Learned estimates of DFT results for known or invented materials (not calculations).

Calculations on monoclinic ORuTi2 (space group C2/m) with ML-r2SCAN yield a phonon-limited resistivity at 300 K of 54 μΩ cm.
Calculations on tetragonal Au3Co2Ga3Zr8 (space group I4/mcm) with ML-r2SCAN yield a mean linear thermal expansion at 300 K of 9.5 ppm/K.
With ML-r2SCAN, we obtain for tetragonal BRe2Rh4Zr2 (space group I4/mmm) an estimated band gap of 0.00 eV.
Calculations on triclinic C17H12Cl2AgO (space group P-1) with ML-r²SCAN+rVV10 yield an estimated band gap of 1.43 eV.
With ML-r²SCAN+U, we obtain for orthorhombic O10V3Zr2 (space group Pmn2_1) (remark: without LO-TO splitting) a top optical phonon of 816 cm-1.
With ML-r2SCAN, we obtain for V2B3 on AlSb(001) an interface energy of 1.71 J/m².
With an ML model of the study of a defect (r²SCAN, against HSE06's band edges), we obtain for a hydrogen interstitial defect (H_i) in orthorhombic GeMgO3 (space group Cmcm) (remark: further charges may be stable) a defect's formation energy in mid-gap, under the growth that favours it of 0.58 eV.
Calculations on orthorhombic O5Sr4Zn (space group Cmcm) with ML-r2SCAN yield an electronic permittivity of 3.67.
Calculations on the trigonal BaMg2Sb2(0001)/rhombohedral RbSmO2(0001) interface with ML-r²SCAN+rVV10 with HSE06 band edges (remark: 4f levels left out) yield a valence offset (film less substrate) of -0.53 eV.
With ML-r²SCAN with HSE06 band edges, we obtain for AlN(000-1) contacted by ZrOs (remark: this method failed a lab check) an electron barrier of 2.60 eV.
Calculations on monoclinic GeMg4O19Sn5Zn3 (space group Cm) with ML-r²SCANh yield an estimated band gap of 3.41 eV.
With ML-r2SCAN, we obtain for a (311)-oriented monoclinic WY8 surface (space group C2/m) a surface energy of 1.01 J/m2.
With ML-r²SCAN+rVV10 with HSE06 band edges, we obtain for P21/m V2O5(001) on R-3 Zn2SiO4(21-31) a valence offset (film less substrate) of -1.64 eV.
With ML-r2SCAN, we obtain for V and Si on each other's sites in ZrV2Si2 (space group I4/mmm) (charge: 0) an energy to exchange two nearby atoms of 2.99 eV.
With ML-PBEsol, we obtain for a (100)-oriented orthorhombic IrSiZn surface (space group Pnma) a surface energy of 1.32 J/m2.
With ML-r2SCAN, we obtain for rhombohedral Mo6S7Te8TmY5 (space group R-3) (remark: 4f levels left out) an estimated band gap of 1.18 eV.
Calculations on amorphous Si62La16Ti14B8 oxide with ML-r²SCAN+rVV10 (remark: a learned potential made the glass) yield a density of 3.18 g/cm³.
Calculations on CaMnGe3 (space group P63/mmc) with ML-HSE06 yield an estimated band gap of 0.00 eV.
Calculations on the junction between In0.75Ga0.25As0.9375Sb0.0625 and Ga0.125Al0.875P on a (001) GaP substrate with ML-HSE06 + spin-orbit coupling (remark: this method failed a lab check) yield an electron barrier from the first layer into the second of 0.34 eV.
Calculations on monoclinic MnO7V2 (space group P2_1) with ML-r²SCAN+U yield a hole mass of 9.9 m_e.
Calculations on Ra6Sr2Ag3As4Pt10 (space group P1) with ML-r2SCAN yield an energy of formation of -0.84 eV/atom.
Calculations on cubic MgAu(110)/rhombohedral InF3(10-14), coincidence cell 4 with ML-r²SCAN+rVV10 with HSE06 band edges (remark: this method failed a lab check) yield an electron barrier of 0.34 eV.
Calculations on monoclinic La6P2S3Te (space group C2/m) with ML-r²SCAN+rVV10, quasi-harmonic to first order yield a mean linear thermal expansion at 300 K by r2SCAN of 9.8 10⁻⁶/K.
Calculations on the junction between Ga0.875In0.125As and In0.375Ga0.625As0.9375P0.0625 on a (001) InP substrate with ML-HSE06 + spin-orbit coupling (remark: this method failed a lab check) yield an electron barrier from the first layer into the second of -0.07 eV.
With ML-RPBE, we obtain for a (001)-oriented tetragonal PPbPd5 surface (space group P4/mmm) an adsorption energy of OH by RPBE of 0.17 eV.
Calculations on amorphous Ge24As7Sb12Te24Se33 with an ML model of a learned potential yield a density of 4.94 g/cm³.
Calculations on tetragonal CrCuPd4 (space group P4/mmm) with ML-r2SCAN yield a plasma frequency of 4.21 eV.
Calculations on a (001)-oriented tetragonal CoN2Sc2Ta3Zr surface (space group I4/mmm) with ML-r2SCAN yield a work function of 2.42 eV.
Calculations on amorphous (TeO2)0.88(ZrO2)0.12 with ML-r²SCAN+rVV10 (remark: a learned potential made the glass) yield a formation energy of -1.39 eV/atom.
Calculations on a neutral aluminum-site vacancy (V_Al) in orthorhombic AlCSc3 (space group Cmcm) (Al-rich regime) with ML-r2SCAN yield a defect formation energy of 2.34 eV.
Calculations on orthorhombic Ca11InP9 (space group Iba2) with ML-r2SCAN yield an electronic permittivity of 8.2.
Calculations on the Ce–Sb antisite pair in orthorhombic Ce4MgS10Sb2 (space group Pbcm) (charge: 0) with ML-r2SCAN yield an energy to exchange two nearby atoms of 0.86 eV.